Calculated results with some random noise added

approximate HSE gives nitrogen at the selenium position adjacent to tantalum at the tungsten position in 2H-tungsten diselenide a binding energy (positive if they attract) (N_Se(-1) + Ta_W(-1) → N_Se–Ta_W(-2)) of -0.62 eV. approximate HSE gives B on C's site next to B on Si's site in 3C-SiC (F-43m) a binding energy (positive if they attract) (between neutral defects) of 1.96 eV. approximate HSE gives molybdenum at the indium position adjacent to zirconium at the indium position in cubic indium sesquioxide a binding energy (positive if they attract) (Mo_In(+3) + Zr_In(+1) → Mo_In–Zr_In(+4)) of -1.15 eV. approximate HSE gives magnesium at the copper position adjacent to a hydrogen interstitial defect in cuprite (dicopper oxide) (remark: the host may rearrange around Mg_Cu–H_i(0); the host may rearrange around Mg_Cu(-1); the host may rearrange around H_i(-1)) a binding energy (positive if they attract) (Fermi level at the conduction band's bottom) of 1.18 eV. approximate HSE predicts that nitrogen at the oxygen position in theta-aluminium oxide has a transition level below conduction band (+1/0) of 5.41 eV. approximate HSE gives magnesium at the hafnium position adjacent to sulfur at the oxygen position in monoclinic hafnium dioxide (P21/c) a binding energy (positive if they attract) (Fermi level at the conduction band's bottom) of 0.91 eV. approximate HSE predicts that a substitutional zinc dopant adjacent to a fluorine interstitial defect in diamond cubic silicon (Fd-3m) has a binding energy (positive if they attract) (Zn_Si(-2) + F_i(+1) → Zn_Si–F_i(-1)) of 1.55 eV. approximate HSE gives scandium at the gallium position adjacent to a beryllium interstitial defect in hexagonal gallium(III) nitride a binding energy (positive if they attract) (between neutral defects) of 0.68 eV. approximate HSE gives Mg on Zr's site next to Sr on Zr's site in monoclinic ZrO2 (P21/c) (remark: the host may rearrange around Mg_Zr–Sr_Zr(-2)) a transition level above valence band (-2/-4) of 2.2 eV. approximate r²SCAN gives interstitial cobalt diffusion in AlN (aluminum nitride) (P63mc) (wurtzite, charge state 0, unpaired electrons: 1) (remark: The lowest form's or the saddle's largest moves, in the smaller cell and then in HSE06, add up to over 0.8 Å, so HSE06's value is less sure) a migration barrier (within the (0 0 1) plane) of 0.27 eV. approximate HSE predicts that gallium at the magnesium position adjacent to nitrogen at the oxygen position in rocksalt magnesia has a binding energy (positive if they attract) (Fermi level at mid-gap) of 1.02 eV. approximate HSE predicts that phosphorus at the silicon position adjacent to a missing nitrogen atom in β-silicon nitride (P63/m) (remark: P_Si–v_N can rearrange into a lower defect) has a binding energy (positive if they attract) (P_Si(+1) + v_N(-1) → P_Si–v_N(0)) of 2.76 eV. approximate HSE gives a missing beryllium atom in bromellite (beryllia) a transition level above valence band (-1/-2) of 2.17 eV. approximate HSE gives hafnium at the aluminum position adjacent to a missing oxygen atom in rhombohedral lanthanum aluminum oxide (R-3c) a transition level above valence band (+2/+1) of 3.71 eV. approximate r²SCAN predicts that B migration by the interstitial mechanism in ZnTe (F-43m) (zinc-blende, charge +1) has a migration barrier (in all three dimensions) of 0.49 eV. approximate HSE gives Zn on In's site next to interstitial H in zinc-blende InP (F-43m) a binding energy (positive if they attract) (Fermi level at mid-gap) of 0.84 eV. approximate HSE predicts that titanium at the hafnium position adjacent to a missing silicon atom in zircon-type hafnium orthosilicate (remark: the host may rearrange around Ti_Hf–v_Si(+1); a lower state of Ti_Hf–v_Si(+1) may be missing; Ti_Hf–v_Si can rearrange into a lower defect) has a transition level above valence band (+1/-1) of 2.39 eV. approximate r²SCAN gives interstitial boron diffusion in Co (cobalt) (P63/mmc) (hcp) a migration barrier (within the (0 0 1) plane) of 0.79 eV. approximate HSE gives interstitial ruthenium diffusion in YF3 (yttrium trifluoride) (Pnma) (orthorhombic, charge state +1, unpaired electrons: 1) a migration barrier (along [0 1 0]) of 1.45 eV. approximate HSE predicts that In on Sn's site next to In on Sn's site in alpha-SnO (P4/nmm) has a binding energy (positive if they attract) (In_Sn(-1) + In_Sn(-1) + 2 h⁺ → In_Sn–In_Sn(0)) of 1.07 eV. approximate HSE gives nitrogen at the oxygen position adjacent to a missing oxygen atom in bixbyite yttrium(III) oxide a transition level above valence band (+4/+2) of 1.47 eV. approximate HSE gives an oxygen–silicon divacancy in quartz (silicon dioxide) (P3221) a binding energy (positive if they attract) (Fermi level at mid-gap) of 4.77 eV. approximate HSE predicts that scandium at the hafnium position adjacent to a missing oxygen atom in HfZrO4 (HZO) (Pc) (ordered alloy) has a transition level above valence band (-1/-2) of 5.32 eV. approximate HSE predicts that gallium at the zinc position adjacent to sodium at the zinc position in wurtzite zinc(II) oxide (remark: a level of Na_Zn may be missing) has a binding energy (positive if they attract) (Ga_Zn(+1) + Na_Zn(-1) → Ga_Zn–Na_Zn(0)) of 0.77 eV.